Estimates from a network trained on simulations:

When hexagonal CdS(11-20) on top of GdNbO4(010) [P2/c] is calculated with ML-r2SCAN+rVV10 with HSE06 band edges (remark: 4f levels left out), the valence band offset Ev(CdS) − Ev(GdNbO4) is 1.9 eV.

When orthorhombic RuSb2(101) on top of tetragonal AgInS2(110) is calculated with ML-r2SCAN+rVV10 with HSE06 band edges, the valence band offset Ev(RuSb2) − Ev(AgInS2) is 0.9 eV.

We ran ML-r2SCAN+rVV10 with HSE06 band edges on orthorhombic TiP2S6(110) on top of monoclinic Ga2O3(100) and found that its valence band offset Ev(TiP2S6) − Ev(Ga2O3) is 1.1 eV.

When cubic CdSe(110) on top of orthorhombic SrBi2Ta2O9(100) is calculated with ML-r2SCAN+rVV10 with HSE06 band edges, the valence band offset Ev(CdSe) − Ev(SrBi2Ta2O9) is 1.9 eV.

When R-3m KErTe2(10-14) on P63/mmc MoS2(0001) is calculated with ML-r2SCAN+rVV10 with HSE06 band edges (remark: 4f levels left out), the valence band offset Ev(KErTe2) − Ev(MoS2) is 1.0 eV.

We ran ML-r2SCAN+rVV10 with HSE06 band edges on F-43m GaP(111)B on P212121 BeO2H2(001), fit 2 and found that its valence band offset Ev(GaP) − Ev(BeO2H2) is 4.2 eV.

We ran ML-r2SCAN+rVV10 with HSE06 band edges on R-3m CdCN2(01-12) on F-43m SiGe(110) and found that its valence band offset Ev(CdCN2) − Ev(SiGe) is -1.8 eV.

We ran ML-r2SCAN+rVV10 with HSE06 band edges on PbFCl-type LaSF(001) on top of cubic SnTe(111) and found that its valence band offset Ev(LaSF) − Ev(SnTe) is -2.8 eV.

When P4mm PbTiO3(100) on Pmc21 AlGaN2(100) [wurtzite (11-20)] is calculated with ML-r2SCAN+rVV10 with HSE06 band edges, the valence band offset Ev(PbTiO3) − Ev(AlGaN2) is -0.2 eV.

When trigonal Te(10-10) on top of trigonal CaMg2Bi2(0001), lattice match 2 is calculated with ML-r2SCAN+rVV10 with HSE06 band edges, the valence band offset Ev(Te) − Ev(CaMg2Bi2) is -0.7 eV.

When trigonal CaCd2P2(10-11) on top of monoclinic MgWO4(010) is calculated with ML-r2SCAN+rVV10 with HSE06 band edges, the valence band offset Ev(CaCd2P2) − Ev(MgWO4) is 3.9 eV.

When P63/mmc K3P(10-10) on Pnnm FeP2(001) is calculated with ML-r2SCAN+rVV10 with HSE06 band edges, the valence band offset Ev(K3P) − Ev(FeP2) is 0.3 eV.